At the ML-DFT (r2SCAN) level, Na7SrGe7Sb7O36 in C2/m shows an electronic permittivity by r2SCAN of 3.2. According to ML-DFT (r2SCAN), LaRh2Pt3 in Cmmm has a shear modulus of 83 GPa.